formula & symmetry & functional & result \\
\hline
Ag₂MgSnTe₄ & I4̄, #82 & ML-r²SCAN+rVV10 & cv at 298 K 0.22 J/(g K) \\
Si₈H₉BAuF₆N₄ & P4/nbm, #125 & ML-r²SCAN+rVV10 shifted to the HSE06 gap & direct-transition absorption coefficient α(589 nm) 0 per μm \\